# Surrogate-model predictions for known or invented materials (not first-principles results)

rhombohedral Cl12 Hg1 K4 Sb2 (#166) / ML-r²SCAN+rVV10 / first-moment Debye temperature 225 K
Zn3(BO3)Ca (P63/mmc) / ML-r²SCAN / first-moment Debye temperature 691 K
orthorhombic Ce1 Mn1 Si2 (#63) / ML-r²SCAN / first-moment Debye temperature 401 K
monoclinic Bi1 La1 O4 (#13) / ML-r²SCAN / first-moment Debye temperature 574 K
tetragonal P2 Si1 Zn1 (#122) / ML-r²SCAN / first-moment Debye temperature 553 K
LiTlThTe3 (Cm) / ML-r²SCAN+rVV10 / first-moment Debye temperature 212 K
rhombohedral O6 Sn4 V1 (#167) / ML-r²SCAN / first-moment Debye temperature 549 K
FeB4O7 (Cmcm) / ML-r²SCAN+U / first-moment Debye temperature 1263 K
orthorhombic F28 Gd3 Ge4 Sm1 (#58) / ML-r²SCAN / first-moment Debye temperature 579 K
monoclinic As2 Ba1 O8 Sn1 (#12) / ML-r²SCAN / first-moment Debye temperature 743 K
tetragonal Bi1 Cu2 Li1 O4 (#129) / ML-r²SCAN / first-moment Debye temperature 618 K
ZnMnMoS4 (Imma) / ML-r²SCAN / first-moment Debye temperature 421 K
cubic Ba1 Bi1 Ga1 (#216) / ML-r²SCAN / first-moment Debye temperature 157 K
BaPdSc2O6 (Pnma) / ML-r²SCAN / first-moment Debye temperature 664 K
trigonal Ba1 Ge1 H1 In1 (#156) / ML-r²SCAN / first-moment Debye temperature 582 K
triclinic Ca3 Cu1 Li1 O12 Sn3 (#1) / ML-r²SCAN / first-moment Debye temperature 657 K
tetragonal Br10 Cs3 O7 Rb13 Ru2 (#139) / ML-r²SCAN+rVV10 / first-moment Debye temperature 268 K
hexagonal Co1 Fe3 In4 O12 (#194) / ML-r²SCAN+U / first-moment Debye temperature 666 K
hexagonal Al8 Nb6 Pd6 Sn6 Sr25 (#187) / ML-r²SCAN / first-moment Debye temperature 229 K
SnSiTe3 (P-31m) / ML-r²SCAN+rVV10 / first-moment Debye temperature 261 K
La2O3 (Pnma) / ML-r²SCAN+rVV10 / first-moment Debye temperature 482 K
monoclinic Co1 O6 V2 (#12) / ML-r²SCAN / first-moment Debye temperature 772 K
cubic Au3 Ir1 Pb1 Tb1 Zn5 (#216) / ML-r²SCAN / first-moment Debye temperature 204 K
BaCa2PdF10 (C2) / ML-r²SCAN+rVV10 / first-moment Debye temperature 511 K